Approximate values: calculated results with some random noise added.

Our approximate r2SCAN (Ansatz, on VASP's structure, k points: 4, spin orbit: False) estimate of the segregation energy from the bulk for Sn for Si in plane 2 (site 1, with 4 Si as neighbours) at a contact of amorphous Mo0.33Si0.67 on Si, sample 2 is about 0.06 eV.
The value we adopt for the approximate r2SCAN (VASP, unrelaxed, k points: 2) segregation energy from the bulk of Ga-doped a-Ti0.50(Si,Ge)0.50/Si0.5Ge0.5 contact sample 14 (dopant on Si site 1, plane 4, coordination: 2 Ge + 2 Si) is about -0.4 eV.
Here the segregation energy from the bulk for a-Ti0.33Si0.67/Si (contact sample 4, dopant: S_Si, plane 1, site 2, NN: 4 Si) is given by approximate r2SCAN (VASP, relaxed) as -1.53 eV.
The approximate r2SCAN (VASP, unrelaxed) functional places the segregation energy from the bulk for a-Ti0.50Ge0.50/Ge (contact sample 1, dopant: Sn_Ge, plane 2, site 2, NN: 4 Ge) at about -0.17 eV.
The entry for a-Ti0.50Si0.50/Si (contact sample 17, dopant: As_Si, plane 2, site 1, NN: 4 Si) records the approximate r2SCAN (VASP, relaxed) segregation energy from the bulk as about -0.8 eV.
With the approximate r2SCAN (Ansatz, on VASP's structure) functional, the segregation energy from the bulk for As substituting for Si in plane 5 (site 8, 4 Si neighbors) at the a-Ti0.50Si0.50/Si interface, wide sample 1 works out to -0.3 eV.
Our approximate r2SCAN (VASP, relaxed, cutoff ev: 400) estimate of the segregation energy from the bulk for C-doped a-Ti0.62(Si,Ge)0.38/Si0.5Ge0.5 contact sample 3 (dopant on Si site 1, plane 4, coordination: 2 Ge + 2 Si) is -0.16 eV.
Based on approximate HSE06 (Ansatz, unrelaxed), the segregation energy from the bulk for a-Ni0.50Si0.50/Si (contact sample 4, dopant: Al_Si, plane 2, site 3, NN: 4 Si) is estimated at -0.01 eV.
Result for In-doped a-Hf0.50Si0.50/Si contact sample 4 (dopant on Si site 4, layer 2, coordination: 1 Hf + 4 Si), approximate HSE06+SOC level, segregation energy from the bulk: -2.0 eV.
We consider interstitial Se in the amorphous film of an a-Ti0.50Si0.50/Si contact (site 2, 3 Ti and 7 Si neighbors, wide sample 2), for which the approximate HSE06+SOC segregation energy from the bulk is -2.36 eV.
The approximate HSE06+SOC number for the segregation energy from the bulk of Sn for Si in the film (site 3, with 7 Ti and 3 Si as neighbours) at a contact of amorphous Ti0.50Si0.50 on Si, sample 14 is about 0.37 eV.
